Approximate values from a learned model for real and hypothetical materials (not simulated directly)

formula & space group & theory & result \\
\hline
O22H17As & P2/m, no. 10 & ML-r2SCAN+rVV10 & Debye temperature 386 K \\
LaIrIn2Bi & P4/mmm, no. 123 & ML-r2SCAN+rVV10 & interband ε2 (0.75 eV) 14 \\